None of the values below was calculated or measured; each is a machine-learned estimate of what the named method would yield. Some random noise has been added.

For a system consisting of one Ru atom in place of a host Si atom adjacent to a substitutional vanadium atom in silicon, the estimated HSE06 neutral-pair binding energy (positive when the pair is more stable than its separate neutral parts) is 2.35 eV.
As for the nearest-neighbour pair of interstitial Hf and the Sr-on-Ge substitution in SiGe (remark: all defects neutral), the pair binding energy with estimated HSE06 comes out at 2.63 eV.
The estimated HSE06 value of the binding energy (cost of moving the two defects far apart, all species neutral) for Ni at an interstitial site as a nearest neighbour of an interstitial Cu atom in HfO2 (P21/c) is about 0.0 eV.
Estimated dopant segregation energy (best interface site relative to the semiconductor interior, negative if the interface is preferred) for Re (hcp) on Si(110) with an extra S atom between lattice sites at the interface (remark: an idealized interface) (estimated r2SCAN): -2.0 eV.
Turning to an interstitial Pt atom as a nearest neighbour of the Pt_Ge substitutional defect in SiGe, the estimated HSE06 pair binding energy (energy of the isolated neutral defects minus that of the neutral pair) amounts to 1.1 eV.
The binding energy (separated minus paired, all defects neutral) for As occupying one O site immediately neighbouring Pd on the Ce sublattice in CeO2, according to estimated HSE06, is 4.0 eV.
Estimated HSE06 predicts the pairing energy (isolated neutral defects minus neutral pair, positive if bound) for one Fe atom in place of a host Si atom and an interstitial Li atom on neighbouring sites in SiO2 (P3221) to be 5.94 eV.
For the work of separation after relaxation for the Au(001)/β-gallia-type Ga2O3(010) boundary decorated with Cl at a dose of 8.0e14 cm^-2 (remark: this method failed a lab check: a work of adhesion's change between two substrates), the estimated r2SCAN+rVV10 value is 0.4 J/m².
In estimated r2SCAN, the work of separation (relaxed separated slabs minus the joined interface, per unit area, with the impurity on its preferred side) associated with Ca(111) on Ti-ended Ti2AlC(0001) (211 MAX structure) with Si at an areal density of 8.3 nm^-2 where the two meet (remark: not checked against measurements) is about 2.25 J/m².
Method: estimated HSE06; property: association energy (energy released on pairing, with all species neutral); structure: GeO2 (P3121) containing the P-on-O substitution and an extra Al atom between lattice sites as nearest neighbours; value: 3.7 eV.
